Surrogate-model predictions

- Sb(0001)/NaTaO3(120): ML-r2SCAN+rVV10 (remark: this method failed a lab check: a work of adhesion's change between two substrates) work of separation 0.28 J/m²